Surrogate-model predictions

Calculations on PrPt$_2$(111)/rhombohedral Ga$_2$O$_3$(01-12) with surrogate r2SCAN+rVV10 (remark: this method failed a lab check: work of separation) yield a work per unit area to separate the interface into two free surfaces of 2.6 J m-2.
Calculations on W$_5$Si$_3$(110)/Ni$_3$Si(110) with surrogate r2SCAN+rVV10 yield a work per unit area to separate the interface into two free surfaces of 5.45 J m-2.
Calculations on I4/mmm ZrH2(101) on C2/m CoGe(110) with surrogate r2SCAN+rVV10 yield a work per unit area to separate the interface into two free surfaces of 2.84 J m-2.
With surrogate r2SCAN+rVV10, we obtain for Pd$_2$Si(10-10)/ScNbO$_4$(010) (remark: this method failed a lab check: work of separation) a work per unit area to separate the interface into two free surfaces of 0.81 J m-2.